Machine-learning estimates, not calculations

P4/mmm CoPt(101) on F-43m HfPdSn(100)
functional: ML-predicted r2SCAN+rVV10
remark: this method failed a lab check: work of separation
work per unit area to separate the interface into two free surfaces: 3.6 J/m²

rhombohedral KDyS2(0001)/tetragonal RbAgO(110) interface
functional: ML-predicted r2SCAN+rVV10
work per unit area to separate the interface into two free surfaces: 0.39 J/m²